Machine-learning estimates, not calculations

formula; theory; remark; work of separation [J/m²]
Ni2In3(0001) (P-3m1)/SrGa2Te4(010) (Cccm); estimated r2SCAN+rVV10; this method failed a lab check: work of separation; 0.6
ErMg(111) (Pm-3m)/GaP(110) (F-43m); estimated r2SCAN+rVV10; this method failed a lab check: work of separation; 2.3